# Surrogate-model predictions for real and hypothetical materials

We ran ML-r2SCAN on Hf1 N6 Sc2 (space group #191) and found that its electron-phonon resistivity at 300 K is 40 micro-ohm cm.

When Ir2 Sn2 Zn1 (space group #164) is calculated with ML-PBEsol, the electron-phonon resistivity at 300 K is 17 micro-ohm cm.

When N3 W4 (space group #166) is calculated with ML-r2SCAN, the electron-phonon resistivity at 300 K is 20 micro-ohm cm.

We ran ML-r2SCAN on As1 C16 Na1 S1 Ti6 (space group #71) and found that its electron-phonon resistivity at 300 K is 15 micro-ohm cm.

We ran ML-r2SCAN on In1 Ni1 Rh2 Sr4 (space group #191) and found that its electron-phonon resistivity at 300 K is 37 micro-ohm cm.

We ran ML-PBEsol with spin–orbit coupling on TaS (space group Imma) and found that its electron-phonon resistivity at 300 K is 37 micro-ohm cm.

We ran ML-r2SCAN on Ge1 Ti1 (space group #221) and found that its electron-phonon resistivity at 300 K is 48 micro-ohm cm.

We ran ML-r2SCAN on Mo1 Nb3 Ta1 (space group #8) and found that its electron-phonon resistivity at 300 K is 18 micro-ohm cm.

We ran ML-r2SCAN on Sc3 Si5 (space group #189) and found that its electron-phonon resistivity at 300 K is 42 micro-ohm cm.

We ran ML-r2SCAN on Au9 Ca4 Ge2 Sb2 Sr1 (space group #189) and found that its electron-phonon resistivity at 300 K is 52 micro-ohm cm.

We ran ML-PBEsol with spin–orbit coupling on B1 Co1 Fe1 (space group #46) and found that its electron-phonon resistivity at 300 K is 29 micro-ohm cm.

We ran ML-PBEsol with spin–orbit coupling on Sc1 Se1 Te1 (space group #63) and found that its electron-phonon resistivity at 300 K is 34 micro-ohm cm.